These calculated values have been blurred a little, so none is exact

[approximate HSE06] α-quartz SiO2, oxygen vacancy beside sulfur at an oxygen site (remark: S_O–v_O(+2) has rearranged away from the named sites; S_O–v_O(+2) may not be converged; S_O(+2) may not be converged; the host may rearrange around S_O(+2)): binding energy (positive if they attract) (Fermi level at the valence band's top) = -1.03 eV
[approximate HSE06] HfZrO4 in Pc, nearest-neighbor pair of Ta replacing a Hf atom and Mg replacing a Hf atom, an ordered alloy (remark: the host may rearrange around Mg_Hf–Ta_Hf(+1); the host may rearrange around Mg_Hf(0)): binding energy (positive if they attract) (Mg_Hf(0) + Ta_Hf(+1) → Mg_Hf–Ta_Hf(+1)) = 0.36 eV
[approximate HSE06] monoclinic ZrO2, C substituting for O paired with Ga in place of one Zr atom: fixed-charge binding energy (q = +2) = 2.35 eV
[approximate HSE06] BN in F-43m, C in place of one B atom paired with an O_N substitution: stabilization energy of the pair in C_B(-1) + O_N(+1) → C_B–O_N(0) = 2.75 eV
[approximate HSE06] diamond-cubic Ge in Fd-3m, single F interstitial as a nearest neighbour of the Sn_Ge substitutional defect: pair binding energy (Sn_Ge(0) + F_i(-1) → Sn_Ge–F_i(-1)) = -0.09 eV
[approximate HSE06] monoclinic HfO2 in P21/c, Si occupying one Hf site next to the O interstitial (remark: some electrons of Si_Hf–O_i(-4) may be the host's own; Si_Hf–O_i(-4) may not be converged; some electrons of Si_Hf(-2) may be the host's own): pair binding energy for a Fermi level at the conduction band's bottom = 0.22 eV
[approximate HSE06] InGaZnO4 in P2/m, tungsten at an indium site next to a hydrogen interstitial, an ordered alloy: binding energy with the Fermi level at the conduction band's bottom = -0.5 eV
[approximate HSE06] wurtzite AlN, nearest-neighbor pair of substitutional germanium on the aluminum sublattice and a Ga_Al substitution: defect-pair binding energy for Ga_Al(0) + Ge_Al(+1) → Ga_Al–Ge_Al(+1) = 0.1 eV